# Values estimated by a neural network for known or invented materials (not simulated directly)

Within ML-r²SCAN, fluorine in platinum at 850 K is found to have a grain-boundary segregation free energy ΔG_seg of -0.58 eV.
Within ML-r²SCAN+rVV10 on a learned potential's paths, Mg hopping between interstitial positions in ZnMg7Te8 [F-43m] (ion charge: 2, path: the easiest) is found to have a diffusion barrier of 0.75 eV.
Within ML-r²SCAN, a Tc/a-HfO2 gate stack (remark: a learned potential made the glass; this method failed a lab check) is found to have an effective workfunction Φ_eff of 4.08 eV.
Within ML-r²SCAN on a learned potential's paths, vacancy-mediated Pt self-diffusion in AlPt3 [Pm-3m] (path: the easiest) is found to have a diffusion barrier of 1.69 eV.
Within ML-r²SCAN, LiTa2Te2As2 [I-4m2] is found to have a formation enthalpy of -0.54 eV/atom.
Within ML-HSE, Cu2SiBi2Se8 [P63mc] is found to have an estimated energy band gap of 0.15 eV.
the InxGa1−xSb (x = 0.125)/MgS1−xSex (x = 0.3125) interface on a (001) In0.25Ga0.75Sb substrate was studied in ML-HSE06 + spin-orbit coupling (remark: this method failed a lab check), where its ΔE_v (In0.125Ga0.875Sb relative to MgS0.6875Se0.3125) equals 2.26 eV.
Within ML-r²SCAN, the (100) surface of Be6Nb2Hg2O13 [Pbcm] (from the bulk band edges) is found to have an ionization potential (IP) of 6.63 eV.
Within ML-HSE06 + spin-orbit coupling, the In0.125Al0.875As0.0625Sb0.9375/In0.1875Al0.8125As0.625Sb0.375 interface on a (001) Si substrate (remark: this method failed a lab check) is found to have a ΔE_v (In0.125Al0.875As0.0625Sb0.9375 relative to In0.1875Al0.8125As0.625Sb0.375) of 0.51 eV.
Within ML-r²SCAN with HSE06 band edges, a Si vacancy in calcium orthosilicate [C2/c] (remark: further charges may be stable) is found to have a trap level E_t − E_v (0/-1) of 2.36 eV.
Within ML-r²SCAN with HSE06 band edges, a Cl substitutional on S in K2ZnSb(SH)S3 [P-1] (remark: further charges may be stable) is found to have a trap level E_t − E_v (+1/0) of 1.95 eV.
Within ML-r²SCAN, P as a dilute alloying solute in fcc platinum is found to have an impurity solution energy relative to its pure element of 0.37 eV.